Machine-learning estimates, not calculations

At the estimated r2SCAN+rVV10 level, KNbO3(100) (Amm2) on a CuInO2(11-20) (R-3m) substrate shows a work of interfacial separation of 0.56 J m⁻².
At the estimated r2SCAN+rVV10 level, NbGe2(10-10) (P6_222) on a BaSnO3(100) (Pm-3m) substrate (remark: this method failed a lab check: work of separation) shows a work of interfacial separation of 2.22 J m⁻².